Nominal ML-estimated bulk modulus B of CaTe<sub>0.75</sub>Ti<sub>0.25</sub>SiO<sub>5</sub>: 80 GPa
Actually the ML-estimated bandgap of ZnSn<sub>0.5</sub>Hf<sub>0.5</sub>B<sub>2</sub>O<sub>6</sub> is 5.09 eV.
The ML-estimated enthalpy of formation ΔH_f associated with FeIO is -1.05 eV/atom.
- TlAs<sub>0.5</sub>Sb<sub>0.5</sub>S<sub>2</sub>: ML-estimated band gap ~ 1.89 electronvolts
For comparison, thallium palladium chloride (Tl<sub>10</sub>Pd<sub>3</sub>Cl<sub>16</sub>) has an ML-estimated volume per atom of 28.6 Å³.
One useful number: YPd3Al9 has an ML-estimated enthalpy of formation of -0.69 eV/atom.
Key facts about strontium europium zinc oxide (SrEuZnO<sub>4</sub>) (I4/mmm)
• ML-estimated Debye characteristic temperature: 339 kelvins
pretty sure the ML-estimated energy of formation of O6S2Ti is -1.9 eV per atom
Regarding Dy<sub>2</sub>SiO<sub>5</sub>, its ML-estimated incompressibility is 100 GPa.
So the ML-estimated indentation hardness of Mo<sub>0.83</sub>Hf<sub>0.17</sub> intermetallic is 4.33 gigapascals.
The ML-estimated bandgap of HgCl<sub>1.92</sub>Br<sub>0.08</sub> equals 4.46 eV.
Re: ML-estimated thermal conductivity of iron nickel phosphide (FeNiP)
It's 0.0142 W/(cm K).
Among its properties, HfFe0.79Al1.21 has an ML-estimated characteristic Debye temperature of 359 K.
Among its properties, Ba<sub>0.15</sub>Sr<sub>0.85</sub>HgGeSe<sub>4</sub> has an ML-estimated band gap of 2.41 eV.
Furthermore, SmAsOsO [P4/nmm] exhibits an ML-estimated Debye characteristic temperature of 249 K.
Correction: the ML-estimated mean atomic volume of Rb3B12H12Br (R-3m) is 12.18 Å^3.